# Properties predicted by machine learning for real and hypothetical materials (not calculations)

* amorphous Sb52Na32Zn16 oxide: ML-r2SCAN+rVV10 (remark: a learned potential made the glass) density 5.04 g/cm³